Surrogate-model predictions (not calculations).

ML-r²SCAN+rVV10 with HSE06 band edges run on Pm3̄n Nb₃Sn(110) contact on P6₃mc AlN(101̄0) (remark: this method failed a lab check) finished: barrier height ΦBn = 2.46 eV
ML-r²SCAN run on Sn₂TaO₆(100) surface in No. 5 finished: E_vac − E_VBM = 5.75 eV
ML-r²SCAN run on Cs₂TiMgO₄(101) surface in No. 42 finished: E_vac − E_VBM = 3.98 eV
ML-r²SCAN+U run on CaCu₃Mn₄O₁₂ in No. 204, neutral copper-site vacancy, Cu-rich finished: defect formation enthalpy ΔHf = 3.50 eV
ML-r²SCAN run on Ca(OH)2 in C2/c finished: formation energy per atom = -2.00 eV atom⁻¹
ML-r²SCAN+rVV10 run on Zn₄CrAgP₂SeS₉ in No. 13 finished: modulus of rigidity (G) = 23.1 GPa
ML-r²SCAN+rVV10 run on Fr₂K₂P₂C₅S₅ in No. 7 finished: modulus of rigidity (G) = 7.0 GPa
ML-r²SCAN+rVV10 with HSE06 band edges run on Fm3̄m TaN(100) contact on I4̄2d ZnGeP₂(110) (remark: this method failed a lab check) finished: barrier height ΦBn = 1.36 eV
ML-r²SCAN+U+rVV10 run on CoAl2F9 in C2/m, at 300 K finished: lattice thermal conductivity without isotope scattering = 8.4 W m⁻¹ K⁻¹
ML-r²SCAN+U run on Li₃Mn₄O₈ in No. 12 finished: formation energy per atom = -2.10 eV atom⁻¹
ML-r²SCAN run on Mn3O2(AsO4) in Cmcm finished: estimated bandgap energy = 1.25 eV
ML-HSE06, on the structure from r²SCAN+rVV10 run on Ca₄Si₄Ru₄Se₁₅S₅ in No. 1 finished: ion-clamped dielectric constant = 7.84
ML-BEEF-vdW, on RPBE's structures run on AlC₂P(001) surface in No. 115 finished: H adsorption energy (BEEF-vdW) = -0.78 eV
ML-r²SCAN run on HfGe₇Si₁₆Se₄₈(110) surface in No. 5 finished: surface formation energy = 0.26 J m-2
ML-r²SCAN with HSE06 band edges run on BaPd₂S₄ in No. 11, fluorine incorporated on the sulfur sublattice, in the growth that favours it most (remark: further charges may be stable) finished: E_form (EF at midgap) = 1.60 eV
ML-r²SCAN+rVV10 run on Ag₂GeTe₂S in No. 36, neutral tellurium-site vacancy, Te-rich finished: defect formation enthalpy ΔHf = 0.87 eV
ML-RPBE run on Eu₂Y₂GaAgRu₄(001) surface in No. 71 finished: H adsorption energy (RPBE) = -0.52 eV
ML-r²SCAN run on a-HfO₂ with a V₃Al metal gate (remark: a learned potential made the glass; this method failed a lab check) finished: effective work function (EWF) = 3.71 eV
an ML model of a dielectric-dependent hybrid with spin–orbit coupling run on Sr0.5Ca0.5HfO3/BaSnO3 on SrZrO3(001) (remark: this method failed a lab check) finished: valence band offset (Sr₀.₅Ca₀.₅HfO₃ relative to BaSnO₃) = 0.04 eV
ML-r²SCAN+rVV10 run on K3Li2TeAs2S19 in P-1 finished: mh = 5.9 m_e
ML-PBEsol+U run on BaScO(AsO₄) in No. 2 (remark: without LO-TO splitting) finished: highest-frequency Γ mode without LO–TO splitting = 856 cm^-1
ML-r²SCAN run on stack with a mixed oxide of boron (50%) and holmium (50%) between amorphous SiO₂ and amorphous HfO₂ (remark: a learned potential made the glass; this method failed a lab check; the HfO2 is largely crystalline) finished: Vt shift = -0.237 V
ML-r²SCAN run on stack with a mixed oxide of cerium (50%) and strontium (50%) between amorphous SiO₂ and amorphous HfO₂ (remark: a learned potential made the glass; this method failed a lab check; the HfO2 is largely crystalline) finished: Vt shift = -0.732 V
ML-r²SCAN run on MnIr₄Ga₅ in No. 123 finished: modulus of rigidity (G) = 72 GPa
ML-r²SCAN+rVV10 with HSE06 band edges run on Sn(101)–GaTe monolayer interface (remark: this method failed a lab check) finished: barrier height ΦBn = 0.62 eV
ML-HSE06 with spin–orbit coupling run on Si₀.₇₅Ge₀.₂₅/Si₀.₀₃₁₂₅Ge₀.₉₆₈₇₅ heterostructure on a (001) Si₀.₆₈₇₅Ge₀.₃₁₂₅ substrate (remark: this method failed a lab check) finished: conduction band offset (Si₀.₀₃₁₂₅Ge₀.₉₆₈₇₅ relative to Si₀.₇₅Ge₀.₂₅) = 0.36 eV
ML-r²SCAN run on α-chromium metal, dilute Ba impurity finished: enthalpy of dissolution of the solute from its elemental form = 6.54 eV
ML-r²SCAN run on ordered In₀.₇Ga₀.₃ in No. 2 finished: resistivity ρ at 300 K = 28.9 uOhm cm
ML-r²SCAN+rVV10 with HSE06 band edges run on CoSi₂(111)–SnO monolayer interface (remark: this method failed a lab check) finished: barrier height ΦBn = 1.58 eV
ML-r²SCAN+rVV10 with HSE06 band edges run on F-43m AlAs(110) on P-3m1 Sm2O2S(01-11) (remark: 4f levels left out) finished: valence band offset (AlAs relative to Sm₂O₂S) = 1.63 eV
ML-r²SCAN run on SiO₂/HfO₂ (amorphous, oxide dipole layer with V/Ra = 50/50, V + Ra dose: 3.6×10¹⁴ atoms/cm²) (remark: a learned potential made the glass; this method failed a lab check; the HfO2 is largely crystalline) finished: Vt shift = -0.778 V
ML-r²SCAN+rVV10 run on Ga₂₉Ge₁₂Se₅₉ glass (at.%) (remark: a learned potential made the glass) finished: elastic modulus (E) = 32.8 GPa